Machine-learning estimates, not calculations

surrogate r2SCAN+rVV10 run on P63/mmc WSe2(0001) on P-3c1 Mg4Nb2O9(0001) finished: W_sep = 0.43 J/m2
surrogate r2SCAN+rVV10 run on orthorhombic YSi(001) on top of orthorhombic TcP3(100) (remark: this method failed a lab check: work of separation) finished: W_sep = 2.04 J/m2
surrogate r2SCAN+rVV10 run on C2/m CuAl(11-2) on Pa-3 PdAs2(110) finished: W_sep = 2.15 J/m2
surrogate r2SCAN+rVV10 run on cubic ZrMo2(110) on top of rhombohedral Sr3P2O8(01-12) (remark: this method failed a lab check: work of separation) finished: W_sep = 1.63 J/m2